Estimated by a model fitted to DFT

4H-silicon carbide (P6$_{3}$mc, No. 186), Li–As defect pair (Li$_\text{i}$–As$_\text{Si}$) / ML-predicted HSE06 / binding energy E$_{b}$ for (As$_\text{Si}$-Li$_\text{i}$)$^{0}$ from As$_\text{Si}^{+}$ + Li$_\text{i}^{-}$ (energy released on pairing) 0.98 eV
m-zirconium dioxide, Fe–Ge defect pair (Fe$_\text{i}$–Ge$_\text{Zr}$) / ML-predicted HSE06 (remark: shallow levels aren't counted) / (4+/3+) level relative to the valence band maximum 0.19 eV